## (100)-oriented RhSn8Li6Br24 surface (C2/c, monoclinic)
ML-r2SCAN meta-GGA results
VBM depth below vacuum: 6.0 eV

## (310)-oriented Mg15AgS16 surface (C2/c, monoclinic)
ML-r2SCAN+rVV10 results
VBM depth below vacuum: 5.3 eV

## B4Sb3P (Pmn21), (010) surface
ML-r2SCAN meta-GGA results
VBM depth below vacuum: 4.6 eV

## (0001)-oriented BeNaP surface (P63/mmc, hexagonal)
ML-r2SCAN+rVV10 results
VBM depth below vacuum: 1.7 eV

## (010)-oriented AlInCuO4 surface (Cmcm, orthorhombic)
ML-r2SCAN meta-GGA results
VBM depth below vacuum: 6.8 eV

## (20-1)-oriented RuRb4O4 surface (P-1, triclinic)
ML-r2SCAN meta-GGA results
VBM depth below vacuum: 1.5 eV

## Rb4Hf5O12 (R-3), (0001) surface
ML-r2SCAN+rVV10 results
VBM depth below vacuum: 3.6 eV

## LiNb3O8 (Cmcm), (010) surface
ML-r2SCAN+rVV10 results
VBM depth below vacuum: 7.8 eV

## (110)-oriented Sn2GeSi surface (I-42d, tetragonal)
ML-r2SCAN meta-GGA results
VBM depth below vacuum: 4.8 eV

## (001)-oriented SnCuCsO4 surface (P42/mnm, tetragonal)
ML-r2SCAN meta-GGA results
VBM depth below vacuum: 3.9 eV

## (100)-oriented CaC3S4 surface (P21/m, monoclinic)
ML-r2SCAN+rVV10 results
VBM depth below vacuum: 5.8 eV

## (0001)-oriented Y2SrTe4 surface (R-3m, rhombohedral)
ML-r2SCAN+rVV10 results
VBM depth below vacuum: 6.2 eV

## Na3VSe4 (I-42m), (114) surface
ML-r2SCAN+rVV10 results
VBM depth below vacuum: 5.1 eV

## (01-1)-oriented C11H9F2N5OS surface (P-1, triclinic)
ML-r2SCAN+rVV10 results
VBM depth below vacuum: 5.7 eV

## (101)-oriented IrBaO4 surface (P1, triclinic)
ML-r2SCAN meta-GGA results
VBM depth below vacuum: 4.8 eV

## SrAuTeO6 (C2), (100) surface
ML-r2SCAN meta-GGA results
VBM depth below vacuum: 5.2 eV

## Zn5Te4Se (P3m1), (11-20) surface
ML-r2SCAN+rVV10 results
VBM depth below vacuum: 5.5 eV

## (001)-oriented Al2Ca3Ge3O12 surface (C2, monoclinic)
ML-r2SCAN meta-GGA results
VBM depth below vacuum: 6.2 eV

## (100)-oriented Li2BaO2 surface (I41/amd, tetragonal)
ML-r2SCAN+U results
VBM depth below vacuum: 3.5 eV

## (11-20)-oriented BiAlBeTe surface (R3m, rhombohedral)
ML-DFT (PBEsol) results
VBM depth below vacuum: 4.8 eV

## (0001)-oriented Be2YLiTe4 surface (P-3m1, trigonal)
ML-r2SCAN+rVV10 results
VBM depth below vacuum: 3.9 eV

## (010)-oriented NiNa2GeO4 surface (Pbcm, orthorhombic)
ML-r2SCAN+U results
VBM depth below vacuum: 4.4 eV

## (001)-oriented GeTeCl2 surface (Pnna, orthorhombic)
ML-r2SCAN+rVV10 results
VBM depth below vacuum: 6.7 eV

## (10-13)-oriented Sr2RaAs2S8 surface (P-3m1, trigonal)
ML-r2SCAN+rVV10 results
VBM depth below vacuum: 5.5 eV